Properties predicted by machine learning.

When boron subphosphide (space group Cmce, no. 64) is calculated with ML-r2SCAN + spin-orbit coupling, the band gap E_g including spin-orbit coupling (r2SCAN) is 2.8 eV.